Rough figures, taken from calculations and perturbed at random

At the approximate HSE level, Cl on C's site next to interstitial F in 4H-SiC (space group P63mc) (remark: at or just beyond a band edge in HSE06) shows a transition level above valence band (-1/-2) of 3.08 eV.
According to approximate HSE, Ge on Al's site next to Zn on Al's site in alpha-Al2O3 (space group R-3c) has a transition level above valence band (0/-2) of 6.03 eV.
At the approximate r²SCAN level, Ag migration by the interstitial mechanism in BN (space group P63/mmc) (hexagonal, charge 0, unpaired electrons: 1) shows a migration barrier (within the (0 0 1) plane) of 0.69 eV.
According to approximate HSE, a pair made of interstitial hydrogen and a lanthanum-on-hafnium substitution in monoclinic HfO2 (space group P21/c, no. 14) has a transition level above valence band (+1/0) of 0.87 eV.
At the approximate HSE level, a pair made of a tin-on-gallium substitution and a scandium-on-gallium substitution in GaN shows a binding energy (positive if they attract) (between neutral defects) of -0.16 eV.
At the approximate HSE level, a pair made of a sulfur-site vacancy and a niobium-on-molybdenum substitution in 2H-MoS2 (space group P63/mmc, no. 194) shows a binding energy (positive if they attract) (Nb_Mo(-1) + v_S(0) + h⁺ → Nb_Mo–v_S(0)) of 0.25 eV.
According to approximate HSE, a pair made of interstitial hydrogen and a phosphorus-on-silicon substitution in beta-Si3N4 (space group P63/m, no. 176) has a binding energy (positive if they attract) (between neutral defects) of 3.58 eV.
At the approximate HSE level, a pair made of a gallium-site vacancy and a magnesium-on-gallium substitution in GaAs (remark: Mg_Ga–v_Ga can rearrange into a lower defect; v_Ga can rearrange into a lower defect) shows a binding energy (positive if they attract) (Fermi level at mid-gap) of -0.22 eV.
At the approximate HSE level, N on C's site next to interstitial H in C (space group Fd-3m) shows a binding energy (positive if they attract) (N_C(+1) + H_i(0) → N_C–H_i(+1)) of 1.63 eV.
At the approximate HSE level, a pair made of interstitial carbon and a boron substitutional in Si shows a binding energy (positive if they attract) (B_Si(-1) + C_i(0) → B_Si–C_i(-1)) of 1.03 eV.
At the approximate r²SCAN level, indium hopping between interstitial positions in Cu2O (space group Pn-3m, no. 224) (cuprite, charge state +1) shows a migration barrier (in all three dimensions) of 0.5 eV.
At the approximate HSE level, a pair made of a nitrogen-site vacancy and a gallium-on-aluminum substitution in AlN shows a transition level above valence band (0/-1) of 4.76 eV.
According to approximate HSE, a pair made of a strontium-on-zirconium substitution and a lanthanum-on-zirconium substitution in monoclinic ZrO2 (space group P21/c, no. 14) has a binding energy (positive if they attract) (La_Zr(-1) + Sr_Zr(-2) → La_Zr–Sr_Zr(-3)) of -0.24 eV.
According to approximate HSE, a pair made of a magnesium-on-silicon substitution and a gallium-on-silicon substitution in alpha-quartz SiO2 (space group P3221, no. 154) (remark: the host may rearrange around Mg_Si(0)) has a binding energy (positive if they attract) (Ga_Si(0) + Mg_Si(0) → Ga_Si–Mg_Si(0)) of 2.6 eV.
According to approximate HSE, a pair made of a strontium-on-hafnium substitution and a strontium-on-hafnium substitution in HfZrO4 (space group Pc, no. 7) (atomically ordered alloy) (remark: Sr_Hf–Sr_Hf(-4) can rearrange into a lower defect) has a transition level above valence band (-2/-4) of 1.83 eV.
According to approximate HSE, a nitrogen-on-oxygen substitution in bixbyite In2O3 (space group Ia-3, no. 206) (remark: N_O(+5) may not be converged) has a transition level above valence band (+5/+4) of -0.47 eV.
According to approximate r²SCAN, the niobium–vacancy pair moving on the titanium sublattice in TiN has a migration barrier (in all three dimensions) of 4.5 eV.
According to approximate r²SCAN, the titanium–vacancy pair moving on the scandium sublattice in Sc2O3 (space group Ia-3, no. 206) (bixbyite, charge state -2) has a migration barrier (in all three dimensions) of 3.29 eV.
According to approximate r²SCAN, the vanadium–vacancy pair moving on the zirconium sublattice in ZrN (space group Fm-3m, no. 225) (rock-salt) (remark: The lowest form has the vacancy as far from the guest as the definition allows, so they may repel, and be kept together only by the definition) has a migration barrier (in all three dimensions) of 3.41 eV.
According to approximate HSE, germanium hopping between interstitial positions in ZnSe (charge state 0) has a migration barrier (in all three dimensions) of 0.32 eV.
At the approximate HSE level, a gallium-on-tin substitution in romarchite (SnO) shows a transition level above valence band (0/-1) of -0.11 eV.
According to approximate HSE, N on O's site next to a vacancy of La in hexagonal La2O3 (space group P-3m1) has a transition level above valence band (+2/+1) of 2.38 eV.
According to approximate HSE, a pair made of a phosphorus-site vacancy and a tellurium-on-phosphorus substitution in GaP (remark: Te_P–v_P can rearrange into a lower defect; v_P can rearrange into a lower defect) has a binding energy (positive if they attract) (between neutral defects) of 2.67 eV.
At the approximate HSE level, Mg vacancy in MgO (space group Fm-3m) shows a transition level above valence band (-1/-2) of 0.78 eV.